Within ML-r2SCAN, a neutral O vacancy (VO) in CaW₆O₁₂ (space group R3̄, no. 148) (O-rich) is found to have an E_form of 5.1 eV.